Estimates from a network trained on simulations for materials that may not exist (not simulated directly):

Q: What does ML-DFT (r2SCAN) give for the monoclinic Ir$_{15}$Au$_{2}$Ag$_{15}$S$_{32}$(110) surface [C2/m, monoclinic]?
A: The ionization energy is 5.22 eV.

Q: What does ML-r²SCAN+rVV10 give for the (110) surface of In2SiTe [I-42d]?
A: The ionization energy is 4.99 eV.

Task: estimate the ML-r²SCAN on a learned potential's paths result for calcium diffusing interstitially in hexagonal ZnCaSi [P6$_{3}$/mmc, hexagonal] (path: the easiest).
Answer: migration barrier 0.74 eV

Q: What does ML-DFT (r2SCAN) give for a neutral oxygen vacancy in tetragonal MoSn$_{2}$O$_{6}$ [P4$_{2}$/mnm, tetragonal] (in the oxygen-rich limit)?
A: The formation energy is 4.46 eV.

Q: What does an ML model of a learned potential give for Te$_{0.64}$Si$_{0.16}$Ga$_{0.12}$Sb$_{0.08}$ glass?
A: The density is 4.90 g/cm³.

Task: estimate the ML-r²SCAN+rVV10 result for monoclinic SiAs$_{2}$Se$_{7}$ [P2$_{1}$/c, monoclinic].
Answer: estimated band gap 1.54 eV

Q: What does ML-DFT (r2SCAN) give for triclinic CuK$_{7}$Si$_{4}$O$_{12}$ [P1, triclinic]?
A: The bulk modulus is 43.7 GPa.

Task: estimate the ML-r²SCAN+rVV10 result for P21/m TaSe3(001) on R-3m SrNiF6(10-10) (remark: this method failed a lab check).
Answer: work of separation 0.58 J/m²

Task: estimate the ML-r²SCAN+rVV10 with HSE06 band edges result for C2/c Li3TaO4(001) on R-3m Ca2AsI(10-14).
Answer: valence offset (film less substrate) -3.80 eV

Q: What does ML-DD-RSH-CAM give for a chlorine atom occupying a selenium lattice site in cubic RhSbSe [P2$_{1}$3, cubic] (remark: further charges may be stable)?
A: The transition level above valence band (+1/0) is 1.05 eV.

Task: estimate the ML-r²SCAN with hybrid band edges result for the a-La$_{0.9}$Sm$_{0.1}$O$_{1.24}$Sn$_{0.14}$/GaN heterojunction (remark: a learned potential made the glass; this method failed a lab check; 4f levels left out).
Answer: electron barrier 1.08 eV

Q: What does ML-DFT (r2SCAN) give for a dilute Al solute in Ti [P63/mmc]?
A: The heat of solution from its element is -1.01 eV.

Q: What does ML-DFT (r2SCAN) give for monoclinic BaSnSi2O7 [C2]?
A: The electron effective mass is 0.48 electron masses.

Q: What does ML-DFT (r2SCAN) give for triclinic Ga$_{7}$Sb$_{14}$S$_{12}$ [P$\bar{1}$, triclinic]?
A: The plasma frequency is 1.10 eV.

Task: estimate the ML-DFT (r2SCAN) result for a neutral bismuth vacancy in orthorhombic VBiO$_{4}$ [Pnna, orthorhombic] (in the bismuth-rich limit).
Answer: formation energy 6.62 eV

Task: estimate the ML-DFT (r2SCAN) result for orthorhombic Pt$_{5}$RuNi$_{6}$ [Pmmm, orthorhombic].
Answer: bulk modulus 233 GPa

Task: estimate the ML-DFT (r2SCAN) result for triclinic Na$_{2}$VO$_{6}$As [P$\bar{1}$, triclinic].
Answer: electronic permittivity by r2SCAN 3.09

Task: estimate the ML-r²SCAN+rVV10 with HSE06 band edges result for a rock-salt MgO(100)/cubic MgSe(100) stack.
Answer: valence offset (film less substrate) -1.79 eV

Q: What does ML-HSE06 with spin–orbit coupling give for the GaAsSb (Sb fraction 0.875)/In$_{0.375}$Al$_{0.625}$As$_{0.75}$Sb$_{0.25}$ heterojunction (substrate: GaAs(001)) (remark: this method failed a lab check)?
A: The electron barrier from the first layer into the second is -0.05 eV.

Task: estimate the ML-DFT (r2SCAN) result for BaGe7N10 [I4/mmm] (remark: without LO-TO splitting).
Answer: highest zone-center phonon 980 cm⁻¹

Task: estimate the ML-DFT (r2SCAN) result for amorphous Ta53Si31Y8Al8 oxide (remark: a learned potential made the glass).
Answer: formation energy -3.02 eV/atom

Q: What does ML-DFT (r2SCAN) give for a neutral platinum vacancy in tetragonal CuPt$_{6}$Mn [P4/mmm, tetragonal] (in the platinum-rich limit)?
A: The formation energy is 1.36 eV.

Q: What does ML-r²SCAN+rVV10 give for KNa2VO4 [C2/c]?
A: The electron effective mass is 8.2 electron masses.

Q: What does ML-DFT (r2SCAN) give for gallium yttrium aluminum oxynitride glass (Ga$_{0.8}$Y$_{0.14}$Al$_{0.06}$O$_{1.206}$N$_{0.196}$) (remark: a learned potential made the glass)?
A: The estimated gap with tail states is 2.87 eV.